Machine-learning estimates (not first-principles results)

Q: What does ML-r2SCAN0 give for lanthanum fluoride in P-3c1?
A: The ε_s is 14.6.

Q: What does ML-HSEsol give for AgSbTeS in Pnma?
A: The ε_s is 41.2.

Q: What does ML-r2SCAN give for Fe2OSe2 in Imm2?
A: The ε_s is 13.0.

Q: What does ML-r2SCAN give for Bi2O2(SO4) in Ccce?
A: The ε_s is 55.8.